# A fitted model's guesses for real and hypothetical materials (not first-principles results)

Calculations on IrGa in contact with ZnO(0001) with ML-r²SCAN with HSE06 band edges (remark: this method failed a lab check) yield an n-type barrier height of -0.06 eV.
With ML-r²SCAN with HSE06 band edges, we obtain for NbPd<sub>3</sub> in contact with ZnO(0001) (remark: this method failed a lab check) an n-type barrier height of -0.54 eV.
With ML-r²SCAN with HSE06 band edges, we obtain for Hf3Rh5 on 3C-SiC(110) (remark: this method failed a lab check) an n-type barrier height of 0.68 eV.
Calculations on Sc<sub>5</sub>Si<sub>3</sub> in contact with Si(110), with Sb segregated at the interface with ML-r²SCAN with HSE06 band edges (remark: this method failed a lab check) yield an n-type barrier height of 0.21 eV.
Calculations on NiBi2 on BeTe(001) with ML-r²SCAN with HSE06 band edges (remark: this method failed a lab check) yield an n-type barrier height of 1.91 eV.
With ML-r²SCAN with HSE06 band edges, we obtain for Ti5Ge3 on 4H-SiC(0001) (remark: this method failed a lab check) an n-type barrier height of 0.93 eV.
With ML-r²SCAN with HSE06 band edges, we obtain for MgCu<sub>2</sub> in contact with AlGaN<sub>2</sub>(000-1) (remark: this method failed a lab check) an n-type barrier height of 2.09 eV.
With ML-r²SCAN with HSE06 band edges, we obtain for VIr<sub>3</sub> in contact with InGaAs<sub>2</sub>(001) (remark: this method failed a lab check) an n-type barrier height of 0.01 eV.
Calculations on TaPd<sub>2</sub> in contact with AlP(110) with ML-r²SCAN with HSE06 band edges (remark: this method failed a lab check) yield an n-type barrier height of 0.75 eV.
Calculations on LaZn in contact with diamond(111) with ML-r²SCAN with HSE06 band edges (remark: this method failed a lab check) yield an n-type barrier height of 4.15 eV.
With ML-r²SCAN with HSE06 band edges, we obtain for HfN in contact with Si(111), with Mo segregated at the interface (remark: this method failed a lab check) an n-type barrier height of 0.47 eV.
Calculations on Ru<sub>2</sub>B<sub>3</sub> in contact with Ga<sub>2</sub>AsSb(110) with ML-r²SCAN with HSE06 band edges (remark: this method failed a lab check) yield an n-type barrier height of 0.00 eV.
With ML-r²SCAN with HSE06 band edges, we obtain for Zr<sub>3</sub>Au in contact with AlAs(001) (remark: this method failed a lab check) an n-type barrier height of 0.59 eV.
Calculations on V<sub>3</sub>Pt in contact with AlN(000-1) with ML-r²SCAN with HSE06 band edges (remark: this method failed a lab check) yield an n-type barrier height of 2.28 eV.
Calculations on ScSe on GaN(10-10) with ML-r²SCAN with HSE06 band edges (remark: this method failed a lab check) yield an n-type barrier height of 0.75 eV.
Calculations on TaB in contact with 4H-SiC(000-1) with ML-r²SCAN with HSE06 band edges (remark: this method failed a lab check) yield an n-type barrier height of 1.37 eV.